{"compound": "LaNiNaF6", "space_group": "P42nm", "method": "ML-r2SCAN+U", "predicted energy band gap [eV]": 5.37}